# Approximate values from a learned model (not first-principles results)

Formula, Symmetry, System, Theory, Remark, Result
ordered Sn0.5Ge0.5O2, "P21/c, no. 14", "V_O^{×} defect, oxygen chemical potential at its upper limit", ML-r2SCANh, -, formation energy E_f 4.37 eV
ordered Hf0.375Zr0.5Ti0.125(011), "Pmm2, no. 25", -, ML-RPBE, -, "OH adsorption energy using the revised PBE functional of Hammer, Hansen and Nørskov -2.18 eV"
Cd2SrAs2, "P-3m1, no. 164", "Cd_i defect, at the defect's most favorable μ limit", ML-r2SCAN with HSE06 band edges, further charges may be stable, defect formation energy at mid-gap 1.66 eV
SiNiTe5, Cmcm, "Si and Ni on each other's sites, charge: 0", ML-r2SCAN+rVV10, -, ΔE for site exchange of a nearby atom pair 1.50 eV
Sn8IrCs(010), "C222, no. 21", -, an ML model of the study of adsorption in HSE06+D4 (starting from r2SCAN's structures), -, HSE06-D4 adsorption energy of CH3 0.65 eV
CuErBaS3, "Cmcm, no. 63", -, ML-HSE06 hybrid DFT, 4f levels left out, predicted band gap 2.09 eV
MgCl2(0001) (P-3m1)/YPtSb(110) (F-43m) interface, -, -, ML-r2SCAN+rVV10, this method failed a lab check, W_sep 0.27 J/m²
RuZnBeS4, "P4/n, no. 85", -, ML-HSE06 hybrid DFT, -, ΔHf -0.71 eV per atom
Sr2As2S5, "Pca21, no. 29", -, ML-HSE06 hybrid DFT, -, predicted band gap 1.92 eV
I4/mcm Zr2Ni(101) on P6/mmm AlB2(0001), -, -, ML-r2SCAN+rVV10, this method failed a lab check, W_sep 5.03 J/m²
amorphous Hf89Al11 oxynitride with 14% N, -, -, ML-r2SCAN with HSE06's shift, a learned potential made the glass; this method failed a lab check, predicted optical band gap Eg from the Tauc plot 4.23 eV
CaIr2P2(10-10) (P3221) covered by GeO2(01-11) (P3121), -, -, ML-r2SCAN+rVV10 with HSE06 band edges, -, valence-band offset (GeO2 minus CaIr2P2) -4.14 eV
Pm-3m YZn(110) on P63/mcm Y5Si3(10-10), -, -, ML-r2SCAN+rVV10, this method failed a lab check, W_sep 2.34 J/m²
NbBiO4, "C2/c, no. 15", V_O defect, ML-DD-RSH-CAM, further charges may be stable, charge-state transition level (0/-) referenced to the VBM 3.80 eV
CuTc2O8, P-1, "Tc and Cu on each other's sites, charge: 0", ML-r2SCAN meta-GGA, -, ΔE for site exchange of a nearby atom pair 4.08 eV
SnSe(100) (Pnma) covered by ZrO2(110) (Fm-3m), -, -, ML-r2SCAN+rVV10 with HSE06 band edges, -, valence-band offset (ZrO2 minus SnSe) -2.81 eV